# Predictions of a model fitted to DFT for possibly hypothetical materials

crystal	space group	case	functional	remark	result
P-43m Cu3TaTe4 (100)/P63/m Ca5P3O12F (10-11) heterointerface	-	-	ML-r2SCAN+rVV10 with HSE06 band edges	-	valence-band offset (Cu3TaTe4 minus Ca5P3O12F) 2.9 eV
Tb2MgS4	I-42d	-	ML-r2SCAN and HSE06	-	low-frequency dielectric constant 23
amorphous germanium tantalum yttrium oxide (Ge₀.₄₁Ta₀.₃₆Y₀.₂₃O₂.₀₆₅)	-	-	ML-DFT-r2SCAN	a learned potential made the glass	static relative permittivity 13
Fe74Zr6P20 amorphous alloy (at.%)	-	-	ML-DFT-r2SCAN	a learned potential made the glass; the modulus is about 15% above a fully relaxed glass's	Young modulus 145 GPa
In2AlP3	P3m1	-	ML-DFT-r2SCAN	-	low-frequency dielectric constant 11
film of P-3m1 PtTe2 (0001) on Fm-3m MgO (100)	-	-	ML-r2SCAN+rVV10	this method failed a lab check	work per unit area to separate the interface into two free surfaces 0.4 J/m²
GeHgK2Te4	#84	-	ML-r2SCAN+rVV10	-	hole effective mass mp* 0.8 mₑ
a-(Ta2O5)0.439(HfO2)0.36(SiO2)0.201	-	-	ML-DFT-r2SCAN	a learned potential made the glass	static relative permittivity 15
a-(SiO2)0.424(SnO2)0.364(In2O3)0.176(Ga2O3)0.036	-	-	ML-r2SCAN+rVV10	a learned potential made the glass	volumetric mass density 5.1 g/cc
As2BaSr2	#180	-	ML-r2SCAN+rVV10, quasi-harmonic to first order	-	αV/3 at 300 K (r2SCAN) 13 10⁻⁶/K
P-3m1 Nd2O2Se (0001)/Fd-3m Si (110) heterointerface, coincidence cell 2	-	-	ML-r2SCAN+rVV10 with HSE06 band edges	4f levels left out	valence-band offset (Nd2O2Se minus Si) -1.3 eV
P-3m1 Ti2O (01-11)/P-4m2 AlInAs2 (100) [zincblende (110)] Schottky contact	-	-	ML-r2SCAN+rVV10 with HSE06 band edges	this method failed a lab check	Schottky barrier height for electrons 0.5 eV
B5ScTlZr2	#164	-	ML-DFT-r2SCAN	-	enthalpy of formation -0.9 eV/atom
Ba3O4(023) surface	#63	from the bulk band edges	ML-DFT-HSE06	-	VBM depth below vacuum 3.6 eV
Be4N4Si	#186	N_i	ML-DFT-HSE06	further charges may be stable	ε(0/-1) − Ev 2.2 eV
amorphous Fe72P13Si15	-	-	ML-DFT-r2SCAN	a learned potential made the glass; the modulus is about 15% above a fully relaxed glass's	Young modulus 157 GPa
P3S12SrV3	#165	-	ML-r2SCAN+U	-	CBM effective mass 13 mₑ
AlGaP2	#26	-	ML-DFT-r2SCAN	-	average linear thermal expansion coefficient at 300 K 5 10⁻⁶/K
LuCu7O12	Im-3	-	ML-DFT-r2SCAN	-	enthalpy of formation -1.0 eV/atom
NNaO3(0001) surface	#148	-	ML-r2SCAN+rVV10	-	surface energy γ 0.3 J/m²
Rh	P63/mmc	dilute Ca solute	ML-DFT-r2SCAN	-	enthalpy of solution from the pure element 0.4 eV
AsLi4Mg4N3	#14	V_N	ML-r2SCAN with HSE06 band edges	further charges may be stable	ε(0/-1) − Ev 2.9 eV
BeLiN8Ti5V2	#156	-	ML-DFT-r2SCAN	-	modulus of elasticity in shear 165 GPa
TlPbS4	P-1	interstitial S, in the growth that favours it most	ML-r2SCAN+rVV10 with HSE06 band edges	further charges may be stable	defect formation energy E^f for a mid-gap Fermi level 0.4 eV
LaW gate on a-ZrO2	-	-	ML-DFT-r2SCAN	a learned potential made the glass; this method failed a lab check	EWF 3.5 eV
Pb3Sc5	#217	-	ML-DFT-PBEsol	-	ρ(300 K) 147 μΩ-cm
P-421m BaS3 (100)/P-62m SrP (10-10) heterointerface	-	-	ML-r2SCAN+rVV10 with HSE06 band edges	-	valence-band offset (BaS3 minus SrP) -1.2 eV
Cu2SnGeS4	I-42m	Cu and Sn on each other's sites, charge: 0	ML-DFT-r2SCAN	-	close anti-site pair energy 1.0 eV
Zn (0001)/rutile-structured GeO2 (100)	-	-	ML-r2SCAN+rVV10 with HSE06 band edges	-	Schottky barrier height for electrons -0.2 eV
Ni3Cu–H-terminated diamond (001) interface	-	-	ML-r2SCAN with HSE06 band edges	this method failed a lab check	Schottky barrier height for electrons 4.9 eV
AlLa2N5W	#29	temperature: 300	ML-DFT-r2SCAN	-	κL (avg., isotopically pure, 300 K, r2SCAN-BTE) 4 W/m·K
a-Ag38Sn36As13Te13 (at.%)	-	-	ML-DFT-r2SCAN	a learned potential made the glass	static relative permittivity 29